Ba₂ScIrO₆ (0 2 1) in P1̄ was studied in ML-r²SCAN, where its isotropic part of the surface stress tensor (positive for tension) equals -0.15 N/m.
Within ML-r²SCAN, CrNi2ZnC in P4/mmm is found to have a spin polarisation P(EF) of -7 %.